Estimated by a model fitted to DFT

Crystal  Method  Remark  Ideal work of separation [J m⁻²]
I4mm BaSrTi2O6(110) [perovskite (100)] on Fddd RuAl2(001)  ML-predicted r2SCAN+rVV10  -  1.55
fcc Pt (100)/ferroelectric orthorhombic HfO2 (100) stack  ML-predicted r2SCAN+rVV10  this method failed a lab check: work of separation  1.53
CuZn (110) coating on Al2SiO5 (101) (andalusite type)  ML-predicted r2SCAN+rVV10  this method failed a lab check: a work of adhesion's change between two substrates  0.75
Fd-3m LuRh2(110) on Fm-3m CoSi2(110)  ML-predicted r2SCAN+rVV10  -  4.19
P63/m Sr3GaN3(0001) on P-3m1 SnSe2(0001)  ML-predicted r2SCAN+rVV10  -  0.62
orthorhombic PbCl2 (001)/rhombohedral YOF (0001) stack  ML-predicted r2SCAN+rVV10  -  0.29
rhombohedral RbTbSe2 (10-11)/tetragonal AgAlS2 (110) stack  ML-predicted r2SCAN+rVV10  -  0.4
Nb (110) coating on WB (112) (α-MoB type)  ML-predicted r2SCAN+rVV10  this method has passed no lab check, and failed one on pairs that react  4.85
B20 PdGa (100)/cubic CaO (100) stack  ML-predicted r2SCAN+rVV10  this method failed a lab check: work of separation  1.18
cubic ScAl3 (100)/tetragonal Ta2Ni (101) stack  ML-predicted r2SCAN+rVV10  -  4.24
orthorhombic Sc2Te3 (001)/orthorhombic SrHfO3 (001) stack  ML-predicted r2SCAN+rVV10  -  1.48
orthorhombic Ti6Ge5 (110)/hexagonal GaN (10-10) stack  ML-predicted r2SCAN+rVV10  this method failed a lab check: work of separation  2.19
zircon-type GdVO4 (100)/tetragonal ZrO2 (101) stack  ML-predicted r2SCAN+rVV10  -  1.42
I41/a BaWO4(001) on R-3m Ba2NF(10-14)  ML-predicted r2SCAN+rVV10  -  0.73
hexagonal WN (10-10)/rhombohedral KYS2 (0001) stack  ML-predicted r2SCAN+rVV10  this method failed a lab check: work of separation  0.38
P6/mmm LaZn5(11-21) on R-3m Ba2NF(01-12)  ML-predicted r2SCAN+rVV10  this method failed a lab check: work of separation  0.67
orthorhombic NiGe (101)/tetragonal Sm2O2Te (101) stack  ML-predicted r2SCAN+rVV10  this method failed a lab check: work of separation  1.12
Ga (010) coating on WB (112) (α-MoB type)  ML-predicted r2SCAN+rVV10  this method has passed no lab check, and failed one on pairs that react  2.5
cubic LaRh2 (111)/hexagonal YCu5 (11-21) stack  ML-predicted r2SCAN+rVV10  -  2.78
Pb(001) on CaCO3(10−14) (calcite structure)  ML-predicted r2SCAN+rVV10  this method failed a lab check: a work of adhesion's change between two substrates  0.33
trigonal Sb2Te (0001)/cubic LaSn3 (111) stack  ML-predicted r2SCAN+rVV10  -  0.71
cubic LaCd (111)/tetragonal CuAl2 (110) stack  ML-predicted r2SCAN+rVV10  -  2.3
bcc Li (100)/cubic CaS (100) stack  ML-predicted r2SCAN+rVV10  this method failed a lab check: work of separation  0.59
tetragonal Mo3B2 (201)/Cu3Au-type PaIr3 (100) stack  ML-predicted r2SCAN+rVV10  -  4.87